These calculated values have been blurred a little, so none is exact

- 2H-molybdenum(IV) sulfide, F–P complex (F_S–P_S): approximate HSE06 binding energy (positive = bound) for neutral pair from neutral constituents 1.17 eV
- β-Si3N4 (P63/m), Hf on Si's site next to Hf on Si's site: approximate HSE06 binding energy (positive = bound) for (Hf_Si-Hf_Si)^2- formed from Hf_Si^1- + Hf_Si^1- 0.62 eV
- m-hafnium dioxide, Mg–Mg complex (Mg_Hf–Mg_Hf): approximate HSE06 (remark: the host may rearrange around Mg_Hf–Mg_Hf(+1); a lower state of Mg_Hf–Mg_Hf(+1) may be missing; the host may rearrange around Mg_Hf(+1)) binding energy (positive = bound) for (Mg_Hf-Mg_Hf)^1+ formed from Mg_Hf^0 + Mg_Hf^1+ 0.81 eV
- cubic Sc2O3 (Ia-3), Zr on Sc's site next to interstitial H: approximate HSE06 binding energy (positive = bound) for (Zr_Sc-H_i)^0 formed from Zr_Sc^1+ + H_i^1- 0.37 eV
- CaF2 (Fm-3m), La on Ca's site next to interstitial F: approximate HSE06 binding energy (positive = bound) for (La_Ca-F_i)^1+ formed from La_Ca^1+ + F_i^0 0.28 eV
- 4H-carborundum, Al–O complex (Al_Si–O_i): approximate HSE06 binding energy (positive = bound) for (Al_Si-O_i)^3- formed from Al_Si^1- + O_i^2- -0.98 eV
- β-gallia, C–Mg complex (C_O–Mg_Ga): approximate HSE06 binding energy (positive = bound) for neutral pair from neutral constituents 1.36 eV
- sinoite (disilicon dinitride oxide), C–C complex (C_N–C_N): approximate HSE06 binding energy (positive = bound) for (C_N-C_N)^1- formed from C_N^1- + C_N^0 -0.13 eV